compound & symmetry & case & theory & remark & result \\
\hline
interface between titanium nitride (001) and B-terminated scandium diboride (0001) & - & - & ML-r2SCAN+rVV10 & this method failed a lab check & interface separation energy 3.28 J m-2 \\
trigonal LiBiTeI2(11-20) slab & P3m1 & - & ML-r2SCAN+rVV10 & - & E_vac − E_VBM 5.71 eV \\
orthorhombic V6WMo5 & Immm & - & ML-r2SCAN & - & predicted band-gap energy 0.00 eV \\
a-Si15Ge5Te70S10 & - & - & ML-r2SCAN+D3 & a learned potential made the glass & energy of formation -0.04 eV per atom \\
P63/mmc chromium aluminum carbide (0001) on a P63/mmc sodium arsenide (10-10) substrate & - & - & ML-r2SCAN+rVV10 with HSE06 band edges & this method failed a lab check & n-SBH -0.30 eV \\
monoclinic Sr2CaAl2Sb4 & C2/m & - & ML-PBEsol & - & intrinsic resistivity at 300 K 74 μΩ-cm \\
orthorhombic Ca3B2N4 & Pnnm & 300 K & ML-r2SCAN & - & lattice thermal conductivity κ_pure of isotopically pure material 2.89 W m-1 K-1 \\
trigonal SiMo2O8(01-14) slab & P-3m1 & from the bulk band edges & ML-HSE06 & - & E_vac − E_VBM 10.10 eV \\
a-As34Si11Se25Te30 & - & - & an ML model of a learned potential & - & dens. 4.45 g/cc \\
orthorhombic KBiZnS3 & Cmcm & - & ML-r2SCAN & - & clamped-ion permittivity ε∞ computed with the r2SCAN functional 6.50 \\
hexagonal Sr5CSb3(11-22) slab & P63/mcm & - & ML-r2SCAN & - & WF 3.03 eV \\
RuSb contact to diamond(001) & - & - & ML-r2SCAN & - & interfacial energy γ 4.22 J m-2 \\
BaSi on Ga2AsP(001) & - & - & ML-r2SCAN & - & interfacial energy γ -0.53 J m-2 \\
monoclinic Sc2V2GeTe3Se16(010) slab & P21 & - & ML-r2SCAN+rVV10 & - & surface energy per unit area 0.23 J m-2 \\
monoclinic BiInTeS2 & P21/m & substitutional Pb on the Bi site, growth conditions most conducive to defect formation & ML-r2SCAN+rVV10 with HSE06 band edges & further charges may be stable & defect formation energy at mid-gap 0.27 eV \\
cubic Rh & Fm-3m & dilute S dopant & ML-r2SCAN & - & dissolution energy from the elemental solute 1.07 eV \\
monoclinic BaBiBO4 & P21/m & - & ML-r2SCAN & - & effective mass of holes 2.87 m_0 \\
1L-GaTe contacted by nickel ditelluride & - & - & ML-r2SCAN+rVV10 with HSE06 band edges & this method failed a lab check & n-SBH 0.92 eV \\
TlZrSbO6 & P312 & (0001) surface & ML-r2SCAN & - & E_vac − E_VBM 7.74 eV \\
Ca8YIn15O32 & R-3m & - & ML-r2SCAN & - & CBM effective mass 0.33 m_0 \\
interface between thallium(0001) and bismuth oxychloride (001) & - & - & ML-r2SCAN+rVV10 with HSE06 band edges & - & n-SBH -0.22 eV \\
a-As23Ga17Si60 & - & - & ML-r2SCAN+D3 & a learned potential made the glass & predicted band gap (tail states excluded) 1.73 eV \\
monoclinic PuTlFe3Ru2O14 & P21/c & - & ML-r2SCAN & - & bulk elastic modulus 149 GPa \\
Fm-3m sodium chloride (100)/P21/c lanthanum oxyorthosilicate (010) & - & - & ML-r2SCAN+rVV10 & this method failed a lab check & work of separation per unit area 0.53 J m-2 \\
a-Ge26As7Se67 & - & - & ML-r2SCAN+rVV10 & a learned potential made the glass & dens. 4.15 g/cc \\
1L-SnS2 contacted by titanium(10-11) & - & - & ML-r2SCAN+rVV10 & - & work of separation without relaxation 8.98 J m-2 \\
monoclinic Hf6V2ON3 & C2/m & - & ML-r2SCAN & - & plasma energy 2.47 eV \\
amorphous 58SnO2–24HfO2–18SiO2 (mol%) & - & - & ML-r2SCAN & a learned potential made the glass & static dielectric constant ε0 13.3 \\
orthorhombic TlCrMo2O8 & Pnma & - & ML-r2SCAN+U & - & effective mass of holes 14.1 m_0 \\
tetragonal BaEr2Ge2 & I4/mmm & Ge/Er site exchange, charge: 0 & ML-r2SCAN & - & energy cost of swapping two nearby atoms 3.99 eV \\
trigonal AlGa2Pt3Se9 & P-31m & - & ML-r2SCAN+rVV10 & - & modulus of rigidity 24.2 GPa \\
tetragonal AgInGeSe4(100) slab & I-4 & - & ML-r2SCAN+rVV10 & - & E_vac − E_VBM 5.98 eV \\